Properties predicted by machine learning (not simulated directly):

With ML-r2SCAN, we obtain for a Ru₃Pt/ZrO₂ stack (remark: a learned potential made the glass; this method failed a lab check) an EWF of 4.65 eV. With ML-r2SCAN+rVV10 with HSE06 band edges, we obtain for a cubic FeRh(110)/tetragonal La₂O₂Te(103) Schottky contact (remark: this method failed a lab check) a barrier height ΦBn of 1.39 eV.